Estimated by a model fitted to DFT

{"compound": "RbHoO2(10-14) (R-3m)/KCl(110) (Fm-3m)", "method": "ML-predicted r²SCAN+rVV10", "work of separation [J/m²]": 0.4}
{"compound": "NbRh3(100) (Pm-3m)/TiSi2(010) (Cmcm)", "method": "ML-predicted r²SCAN+rVV10", "work of separation [J/m²]": 4.8}
{"compound": "VTc(111) (Pm-3m)/Li(110) (Im-3m)", "method": "ML-predicted r²SCAN+rVV10", "work of separation [J/m²]": 2.4}
{"compound": "P6/mmm YCu5(0001) on P-3m1 Ag2BaS2(10-11)", "method": "ML-predicted r²SCAN+rVV10", "remark": "this method failed a lab check: work of separation", "work of separation [J/m²]": 1.3}
{"compound": "TiPtSn(110) (F-43m)/LaAlO3(10-14) (R-3c)", "method": "ML-predicted r²SCAN+rVV10", "work of separation [J/m²]": 1.8}
{"compound": "FeB(001) (Pnma)/Ta2C(10-10) (P-3m1)", "method": "ML-predicted r²SCAN+rVV10", "work of separation [J/m²]": 4.6}
{"compound": "R-3 Mo3Te4(10-11) on P4/mbm YB4(001)", "method": "ML-predicted r²SCAN+rVV10", "work of separation [J/m²]": 2}
{"compound": "TiGa3(112) (I4/mmm)/B6P(10-11) (R-3m)", "method": "ML-predicted r²SCAN+rVV10", "remark": "this method failed a lab check: work of separation", "work of separation [J/m²]": 2.9}